Crystal & Space group & Functional & C11 [GPa] \\
\hline
Au2SeC & P-4m2 & ML-r2SCAN & 131 \\
ordered Hf0.75Ti0.25Ni2GeC & P4mm, No. 99 & ML-r2SCAN & 325 \\
Mg3Al2Zn3Si & R-3m, No. 166 & ML-r2SCAN & 116 \\
Ta12CrCoSb4 & P-62m, No. 189 & ML-r2SCAN & 308 \\
Sc2CrRuO8 & Cmmm, No. 65 & ML-r2SCAN & 450 \\
CaTh4(AsO4)6 & P1 & ML-r²SCAN+U & 154 \\
Hf4CoAu3 & Pm, No. 6 & ML-r2SCAN & 201 \\
KAlP4O12 & P21, No. 4 & ML-r2SCAN & 112 \\
PtH3N4LiO2 & P21/c, No. 14 & ML-r²SCAN+rVV10 & 56 \\
PdSeS & P21, No. 4 & ML-r²SCAN+rVV10 & 123 \\
Sr5PbO6 & C2/m, No. 12 & ML-r2SCAN & 165 \\
ZnP4 & P21/c, No. 14 & ML-r2SCAN & 128 \\
CsY24B2Te12S9 & Fmm2, No. 42 & ML-r²SCAN+rVV10 & 125 \\
CaYLiTe3 & Cmcm, No. 63 & ML-r²SCAN+rVV10 & 84 \\
Mg2Pd3Si & Cmmm & ML-r2SCAN & 192 \\
Pd2InBi2 & P63/mmc, No. 194 & ML-r2SCAN & 116 \\
Y2AlSb & Cmcm, No. 63 & ML-r²SCAN+rVV10 & 121 \\
Ba2CaZn9O12 & P3m1, No. 156 & ML-r2SCAN & 182 \\
IrPd3C8 & R-3, No. 148 & ML-r2SCAN & 322 \\
K2TaO3F & Pbca & ML-r2SCAN & 111 \\
LiRa2IO6 & P21/c, No. 14 & ML-r2SCAN & 128 \\
SrCoNiSi2 & I-4m2, No. 119 & ML-r2SCAN & 196 \\
La4ZnAu3 & Pmm2, No. 25 & ML-r2SCAN & 73 \\
YPd2Ga & P63/mmc & ML-r2SCAN & 182 \\